Neural-network predictions for materials that may not exist (not calculations):

[ML-HSE] NaLiNp2NiS7 [I4/mmm]: predicted VBM–CBM gap = 0.1 eV
[ML-GW (G0W0@r2SCAN)] Rb3Li2ZrH9Pt [#9]: predicted VBM–CBM gap = 3.1 eV